According to ML-r²SCAN with HSE06 band edges, substitutional O on the S site in SrYGaS4 [P21/m] (under the most favorable growth conditions for the defect) (remark: further charges may be stable) has a ΔHf (EF = E_VBM + Eg/2) of 0.97 eV. At the ML-r²SCAN with HSE06 band edges level, Li on Be's site in Be2OSe [I-42d] (in the growth that favours it most) (remark: further charges may be stable) shows a ΔHf (EF = E_VBM + Eg/2) of 0.16 eV.